Calculated results with some random noise added

| compound | symmetry | case | functional | result |
|---|---|---|---|---|
| α-Al2O3 | R-3c | C on Al's site next to interstitial O | approximate DFT-HSE06 | trap level E_t − E_v (+1/-1) 3.03 eV |
| monoclinic ZrO2 | P21/c | Sc on Zr's site next to Ti on Zr's site | approximate DFT-HSE06 | association energy (positive = bound) for neutral defects -0.46 eV |